Learned estimates of DFT results for known or invented materials (not simulated directly):

Calculations on 2L-Hf2Te5 with ML-r2SCAN+rVV10 (remark: this method failed a lab check) yield a work of separation of 0.351 J/m². Calculations on 2L-TcOBr2 with ML-r2SCAN+rVV10 (remark: this method failed a lab check) yield a work of separation of 0.249 J/m². With ML-r2SCAN+rVV10, we obtain for 2L-Pd2CaSe3 (remark: this method failed a lab check) a work of separation of 0.441 J/m². With ML-r2SCAN+rVV10, we obtain for 2L-HfTe2 (remark: this method failed a lab check) a work of separation of 0.310 J/m². With ML-r2SCAN+rVV10, we obtain for 2L-Ni2Se (remark: this method failed a lab check) a work of separation of 0.465 J/m². Calculations on 2L-Pt2KS3 with ML-r2SCAN+rVV10 (remark: this method failed a lab check) yield a work of separation of 0.387 J/m². Calculations on bilayer AlGeTe with ML-r2SCAN+rVV10 (remark: this method failed a lab check) yield a work of separation of 0.241 J/m². Calculations on 2L-MnCl2 with ML-r2SCAN+rVV10 (remark: this method failed a lab check) yield a work of separation of 0.188 J/m². Calculations on bilayer Ta2CuS4 with ML-r2SCAN+rVV10 (remark: this method failed a lab check) yield a work of separation of 0.400 J/m². With ML-r2SCAN+rVV10, we obtain for 2L-PdSeI2 (remark: this method failed a lab check) a work of separation of 0.291 J/m². Calculations on 2L-TaAsO4 with ML-r2SCAN+rVV10 (remark: this method failed a lab check) yield a work of separation of 0.408 J/m². With ML-r2SCAN+rVV10, we obtain for 2L-V2CS2 (remark: this method failed a lab check) a work of separation of 0.401 J/m². Calculations on 2L-SiSb2Cl4 with ML-r2SCAN+rVV10 (remark: this method failed a lab check) yield a work of separation of 0.192 J/m². Calculations on 2L-LiAlAs2Se6 with ML-r2SCAN+rVV10 (remark: this method failed a lab check) yield a work of separation of 0.252 J/m². With ML-r2SCAN+rVV10, we obtain for 2L-ZrGaS (remark: this method failed a lab check) a work of separation of 0.416 J/m². With ML-r2SCAN+rVV10, we obtain for 2L-Nb2PdTe6 (remark: this method failed a lab check) a work of separation of 0.360 J/m². With ML-r2SCAN+rVV10, we obtain for bilayer SnTe (remark: this method failed a lab check) a work of separation of 0.387 J/m². Calculations on 2L-YPS4 with ML-r2SCAN+rVV10 (remark: this method failed a lab check) yield a work of separation of 0.217 J/m². With ML-r2SCAN+rVV10, we obtain for bilayer Cr2Se3 (remark: this method failed a lab check) a work of separation of 0.344 J/m². Calculations on 2L-NiSeO3 with ML-r2SCAN+rVV10 (remark: this method failed a lab check) yield a work of separation of 0.344 J/m². Calculations on bilayer TiPSe with ML-r2SCAN+rVV10 (remark: this method failed a lab check) yield a work of separation of 0.420 J/m². With ML-r2SCAN+rVV10, we obtain for bilayer Bi2Se3 (remark: this method failed a lab check) a work of separation of 0.287 J/m². With ML-r2SCAN+rVV10, we obtain for 2L-Cr2S3 (remark: this method failed a lab check) a work of separation of 0.346 J/m². With ML-r2SCAN+rVV10, we obtain for 2L-Al2GeAsSe2 (remark: this method failed a lab check) a work of separation of 0.250 J/m².